C2/c ZnSiO3(110) contacted by P-3m1 Ni2In3(01-11) by ML-r2SCAN+rVV10 with HSE06 band edges (remark: this method failed a lab check) -> Schottky barrier to the conduction band 1.71 eV
MgNiRhO4 (Imma) by ML-r2SCAN+U -> predicted electronic band gap 0.00 eV
amorphous Sb67Ti33 oxynitride with 17% N by ML-r²SCAN (remark: a learned potential made the glass) -> predicted electronic band gap taking tail states into account 2.15 eV
Sr5Al5In6Ga9 (I4/mmm, no. 139) by ML-r²SCAN -> predicted electronic band gap 0.00 eV